Estimates for ideal, clean interfaces

P21/c MoO2(010) on P21/c Ag2SiS3(001); surrogate r²SCAN+rVV10 (remark: this method failed a lab check: work of separation); work of interfacial separation 0.42 J/m^2
Zr3Al3C5(0001) grown on Nb3S4(11-20); surrogate r²SCAN+rVV10; work of interfacial separation 1.58 J/m^2
Ti5Se4(100) grown on Mo3Te4(10-11); surrogate r²SCAN+rVV10; work of interfacial separation 0.68 J/m^2
Zr3GeO8(101) grown on CaSO4(001); surrogate r²SCAN+rVV10; work of interfacial separation 1.19 J/m^2
ZnGa2O4(001) (spinel structure) covered by K(110); surrogate r²SCAN+rVV10 (remark: this method failed a lab check: a work of adhesion's change between two substrates); work of separation (WoS) 1.09 J/m^2
CoGe2(111) grown on FePt(001); surrogate r²SCAN+rVV10; work of interfacial separation 4.12 J/m^2
NbRu(110) grown on Sn(110); surrogate r²SCAN+rVV10; work of interfacial separation 2.99 J/m^2
Pt3Si(11-1) grown on InGaN2(010) [wurtzite (10-10)]; surrogate r²SCAN+rVV10 (remark: this method failed a lab check: work of separation); work of interfacial separation 2.81 J/m^2